| Crystal | Symmetry | Functional | Longitudinal wave speed cL [km/s] |
|---|---|---|---|
| Zr5Zn3Cd9O6 | P1 | ML-r²SCAN+rVV10 | 4.4 |
| scandium platinum gallium silicide (Sc2Pt4GaSi) | Amm2 | ML-r²SCAN | 4.6 |
| double perovskite CoMnY2O6 | - | ML-r²SCAN+U | 7.1 |
| N14H12F2KO6 | P21/c | ML-r²SCAN+rVV10 | 4.3 |